Note: every value here is a machine-learned estimate of the named method's result; none was calculated or measured. Some random noise has been added.

Applied to the barium-carbon pair (Ba_In–C_O) in bixbyite indium(III) oxide, ML-predicted HSE06 hybrid DFT gives the pair binding energy (> 0 is attractive) for neutral defects as 1.5 eV.
The interfacial work of separation obtained with ML-predicted r2SCAN meta-GGA for the Ag(111)/Si-terminated V₃Si(111) interface with S at a coverage of 0.81 ML (remark: not checked against measurements) is 0.7 J m-2.
In this work, the association energy (energy released on pairing) for neutral defects for a complex of a Ga substitutional on Ge and the Sc interstitial in zinc-blende SiGe (an ordered alloy) at the ML-predicted HSE06 hybrid DFT level is 1.7 eV.
The entry for substitutional Br on the N site paired with substitutional Se on the N site (Br_N–Se_N) in beta-Si3N4 records the ML-predicted HSE06 hybrid DFT E_bind for neutral pair from neutral constituents (> 0 is attractive) as 0.6 eV.
